Estimates for ideal, clean interfaces

[ML-r2SCAN+rVV10] TaIr₃(100) [Pm3̄m] on SrRuO₃(010) [Pnma]: ideal work of separation (W_sep) = 5.06 J/m2
[ML-r2SCAN+rVV10] Mo(110) on WO3(−101) (monoclinic tungsten trioxide structure) (remark: this method failed a lab check: a work of adhesion's change between two substrates): separation work = 1.37 J/m2
[ML-r2SCAN+rVV10] Ca(111)/ZnAl₂O₄(001) stack (remark: this method failed a lab check: a work of adhesion's change between two substrates): separation work = 1.62 J/m2
[ML-r2SCAN+rVV10] ZrSe₃(001) [P2₁/m] on AlSb(110) [F4̄3m]: ideal work of separation (W_sep) = 0.26 J/m2
[ML-r2SCAN+rVV10] RuO₂(101) [P4₂/mnm] on Nb₃Se₄(112̄0) [P6₃/m]: ideal work of separation (W_sep) = 1.23 J/m2
[ML-r2SCAN+rVV10] Zn(0001) on Ti-ended Ti2AlN(0001) (211 MAX structure) (remark: this method has passed no lab check, and failed one on pairs that react): separation work = 3.43 J/m2
[ML-r2SCAN+rVV10] P213 RuSi(100) on P-3m1 Pr2O2S(0001): ideal work of separation (W_sep) = 1.55 J/m2
[ML-r2SCAN+rVV10] Mo₅Ge₃(100) [I4/mcm] on InI(010) [Cmcm] (remark: this method failed a lab check: work of separation): ideal work of separation (W_sep) = 1.07 J/m2